the Bi(01-12)/Bi2Se3 monolayer junction was studied in ML-r2SCAN+rVV10 with HSE06 band edges (remark: this method failed a lab check), where its electron barrier height equals -0.8 eV.
Cd4Ba7Sb4Te5 in R-3m, #166 was studied in ML-G0W0 with spin-orbit coupling, where its predicted bandgap equals 1.2 eV.